Surrogate-model predictions

formula; theory; remark; work of separation [J/m²]
Os(0001) on a SrS(100) substrate; surrogate r2SCAN+rVV10; this method failed a lab check: work of separation; 0.95
BaHCl(001) on a Ba3P4(010) substrate; surrogate r2SCAN+rVV10; -; 0.31